Estimates, from a fitted model

Columns: ML-estimated tensile modulus [gigapascals]; ML-estimated atomic volume [Å³ per atom]
Hf2Zn2Ge3: 180, 17.0
Mn2GaB2: 230, 9.6
La3Ni16Pt5: 170, 14.5
Mg3B2N4: 120, 11.9
NbN0.873Sb0.097: 350, 11.6
Ti0.352Au0.088Ta0.48V0.08C: 420, 10.8
Ce2Fe5B4: 220, 12.1
Zr0.1Nb0.9N: 430, 10.9
Hf0.8Zr0.2Fe2: 210, 14.5
NiB2: 290, 7.7
CEr0.011Ta0.099Ti0.65V0.24: 460, 10.2
CoTbWC3: 290, 11.8
Eu0.42Ni4Sb8.16Sn3.84 (space group Im-3): 110, 23
Sb0.9P0.1O2 (space group Pna21): 90, 13.7
V3GeC2: 310, 10.9
Nb3GeC: 280, 14.7
Ti1.98Sn1.02Ni2: 180, 15.0
CdI1.98Cl0.02: 23, 36
HfRhSb: 180, 20
Ti0.7Cu0.3: 140, 15.5
La3Ni7.26Ga7.74: 110, 17.0
Yb0.9Sc1.1Si2O7: 200, 12.0
Ti0.57Ta0.43C: 520, 10.6
orthorhombic Ce2CrC3 (space group Immm): 170, 14.6